Surrogate-model predictions

Within surrogate HSE06, a manganese–lutetium defect pair (Mn(Si)–Lu(Hf)) in HfSiO4 [No. 141] is found to have an E_bind ((Lu(Hf)-Mn(Si))^• from Lu(Hf)′ + Mn(Si)^••, isolated defects minus complex) of 0.84 eV.
Within surrogate HSE06, a molybdenum–lithium defect pair (Mo(Sn)–Li(Sn)) in rutile SnO2 [No. 136] (remark: shallow levels aren't counted) is found to have a donor level (+/0) above Ev of 0.53 eV.
Interstitial nitrogen diffusion in orthorhombic YF3 (charge state +1) was studied in ML-estimated HSE06, where its migration barrier equals 1.23 eV.
Within surrogate HSE06, a lithium–oxygen defect pair (Li(i)–O(N)) in hexagonal BN (remark: shallow levels aren't counted) is found to have a donor ionization energy (+/0) of 2.39 eV.